compound & symmetry & case & method & surface energy [J/m²] \\
\hline
SiIn$_3$ & Pm$\bar{3}$m, cubic & (111)-oriented surface & ML-r²SCAN & 0.28 \\
Au4Ga2Bi3 & C2/m & (20-1) surface & ML-r²SCAN & 0.48 \\
Pt$_2$Ir$_5$Mo & R$\bar{3}$m, rhombohedral & (0001)-oriented surface & ML-r²SCAN & 1.59 \\
Mg14Nb13In3Ag & Pmmm & (001) surface & ML-r²SCAN & 0.77 \\
CoCrYSi$_2$ & P4/nmm, tetragonal & (104)-oriented surface & ML-r²SCAN & 1.76 \\
Ti3Zn3O & Fd-3m & (211) surface & ML-r²SCAN & 1.88 \\
Al$_{14}$In$_{16}$ZnSiAs$_{32}$ & P1, triclinic & (101)-oriented surface & ML-r2SCAN+rVV10 & 0.87 \\
Dion–Jacobson Nb$_2$PrRbO$_7$ & Imma, orthorhombic & (101)-oriented surface & ML-r²SCAN & 0.81 \\
NiCuS$_4$ & C2/c, monoclinic & (010)-oriented surface & ML-r2SCAN+rVV10 & 0.25 \\
TiNi$_5$ & P6$_3$/mcm, hexagonal & (0001)-oriented surface & ML-r²SCAN & 2.20 \\
LiRu7N & R-3m & (10-14) surface & ML-r²SCAN & 2.33 \\
Ga$_4$Au$_2$Na & Cmmm, orthorhombic & (021)-oriented surface & ML-r²SCAN & 0.62 \\
CsMgCl3 & P63/mmc & (11-20) surface & ML-r2SCAN+U & 0.18 \\
PtRu$_2$ & I4/mmm, tetragonal & (103)-oriented surface & ML-r²SCAN & 2.47 \\
Pt$_{12}$Co$_5$Ga$_4$Zn & Amm2, orthorhombic & (110)-oriented surface & ML-r²SCAN & 1.69 \\
Sc$_3$FrSb$_2$Te$_2$ & Cmm2, orthorhombic & (010)-oriented surface & ML-r2SCAN+rVV10 & 0.30 \\
AlCo$_8$Ca$_3$SrKGe$_7$ & I4mm, tetragonal & (112)-oriented surface & ML-r2SCAN+rVV10 & 1.12 \\
Er2NiPd4O12 & P-1 & (110) surface & ML-r²SCAN & 1.54 \\
Ni$_3$MoAs$_3$ & P6$_3$mc, hexagonal & (0001)-oriented surface & ML-PBEsol & 1.19 \\
Pt$_9$Pd$_2$CuMg$_6$ & P$\bar{3}$, trigonal & (01$\bar{1}$1)-oriented surface & ML-r²SCAN & 1.61 \\
RbS$_2$ & I$\bar{4}$2d, tetragonal & (001)-oriented surface & ML-r²SCAN & 0.17 \\
Li3AlP2 & Cmce & (130) surface & ML-r²SCAN & 0.64 \\
Li5MgZnAs3 & P63mc & (21-30) surface & ML-r²SCAN & 0.60 \\
Zn$_2$TaCr$_2$ & P4/mbm, tetragonal & (111)-oriented surface & ML-r²SCAN & 2.13 \\